Estimated by a model fitted to DFT

estimated HSE06 gives a nearest-neighbor pair of W in place of one Hf atom and a Sc atom occupying a Hf site in polar orthorhombic HfO2 (space group Pca21) (remark: shallow levels aren't counted) a -4/-5 thermodynamic level (from VBM) of 5.54 eV.
estimated HSE06 gives the first-neighbour pair formed by the Si-on-C substitution and an extra Cu atom between lattice sites in 4H-SiC (space group P63mc) (remark: shallow levels aren't counted) a location of ε(+1/0) above the valence band edge of 2.65 eV.